Rough figures, taken from calculations and perturbed at random

| Compound | Space group | System | Functional | Remark | Result |
|---|---|---|---|---|---|
| HfZrO4 | Pc | C on O's site, an ordered alloy | approximate HSE06 | the host may rearrange around C_O(+6); C_O(+6) may not be converged; the host may rearrange around C_O(+4) | transition level above valence band (+6/+4) 2.48 eV |
| h-BN | - | missing boron atom | approximate HSE06 | v_B(-3) may not be converged; v_B can rearrange into a lower defect | -2/-3 thermodynamic level (from VBM) 4.3 eV |
| SiGe, ordered as zinc blende (the real alloy is random) | - | complex of a vacancy left by a missing Si atom and a vacant Ge site at nearest-neighbour separation | approximate HSE06 | v_Ge–v_Si can rearrange into a lower defect | ε(-1/-2) − E_V 0.42 eV |
| monoclinic HfO2 | - | N on O's site next to Ti on Hf's site | approximate HSE06 | - | ε(+3/+2) − E_V 1.66 eV |
| rhombohedral perovskite LaAlO3 | - | Al vacancy | approximate HSE06 | the host may rearrange around v_Al(+2); the host may rearrange around v_Al(+1); a lower state of v_Al(+2) may be missing | location of ε(+2/+1) above the valence band edge 0.2 eV |
| wurtzite ZnO | P63mc | S at an O site beside N in place of one O atom | approximate HSE06 | N_O–S_O can rearrange into a lower defect | +2/+1 level, VBM-referenced 0.53 eV |
| α-Al2O3 | - | Y on Al's site next to Zr on Al's site | approximate HSE06 | some electrons of Y_Al–Zr_Al(-2) may be the host's own; some electrons of Y_Al–Zr_Al(-3) may be the host's own | position of the -2/-3 level above the VBM 8.27 eV |
| β-Si3N4 | P63/m | Si on the N sublattice with the N vacancy as its nearest neighbour | approximate HSE06 | - | E(+1/0) − E_VBM 1.79 eV |